| crystal | symmetry | theory | E_ZPE [meV per atom] |
|---|---|---|---|
| Zr2Bi24MoO43 | Pm-3m | ML-r²SCAN | 48.7 |
| Ni₃Cs₂Te₄ | Fmmm | ML-r2SCAN+rVV10 | 22.6 |
| CsRb7I8 | Cm | ML-r2SCAN+rVV10 | 12.1 |
| Al₃₁TlN₃₂ | P4̄3m | ML-r²SCAN | 97 |
| BaY6Al11 | P4/mmm | ML-r²SCAN | 34.7 |
| HfCs₂O₃ | Cmcm | ML-r²SCAN | 43.7 |
| Pt₂Au₂Pr | I4/mmm | ML-r²SCAN | 17.2 |
| Y₃ZnSr | I4̄m2 | ML-r²SCAN | 19.3 |
| NiCsPS₄ | P4₂/mnm | ML-r2SCAN+rVV10 | 44.5 |
| RuSiSb | Pbca | ML-r²SCAN | 40.2 |
| InCuBr₄ | P4̄2c | ML-r²SCAN | 20.2 |
| NaSiIn₂H | Pbcm | ML-r²SCAN | 54.0 |